Estimates, from a fitted model

For each compound: ML-estimated characteristic Debye temperature [K]; ML-estimated volume per atom [Å^3]; ML-estimated formation enthalpy [eV/at.]; ML-estimated bulk modulus [GPa]
SrPt₂P₂ | 250 17.69 -0.91 130
I4/mmm ErCo2O0.4B1.6 | 460 11.39 -0.82 180
La6MgSb15 | 220 29.4 -0.84 54
Ba₃Ga₀.₀₆Sn₄.₉₄ | 170 34.8 -0.67 34
Ir0.68Ru0.32 | 460 13.90 -0.02 340
Zr₆Al₁₆Ni₇ | 500 15.26 -0.67 130
Pnma GdSn | 230 27.8 -0.84 62
NaFeSe₂ | 190 24.5 -0.73 27
Tl(FeSe)₂ | 170 20.9 -0.31 38
EuDy₃ | 140 37.3 -0.02 22
LaPrZn₆Au | 260 19.56 -0.44 74
ScCo₂Ge | 440 13.29 -0.61 160
CdCo₄Lu | 290 14.58 -0.17 130
P6/mmm Ti₀.₄Cr₀.₆B₂ | 1100 7.98 -0.68 240
MnVTaSn | 320 15.92 -0.14 150
Ga₄MoPd₁₁ | 300 14.48 -0.46 170
NiSiP₂ | 480 14.98 -0.39 130
C2/m ZnAs₃ | 270 22.1 -0.14 53
P63/mcm Gd6Al43Mo4 | 420 17.68 -0.30 90
Rh15Ir2O15 | 360 11.22 -0.67 240
Cm Pd2SnBi | 170 19.90 -0.45 100
Sb₂PdAu | 190 21.4 -0.31 90
Cd₂NiS₃ | 240 20.8 -0.62 65
SmRu₂Sb₂ | 250 20.2 -0.63 100